Crystal	Space group	System	Functional	Result
monolayer MoTe2 on Hf(10-10)	-	-	ML-r²SCAN+rVV10	energy per unit area to separate the interface into unrelaxed slabs 1.7 J/m²
YRhAg2	P4/mmm	(102) surface	ML-r2SCAN	surface energy σ 1.3 J/m²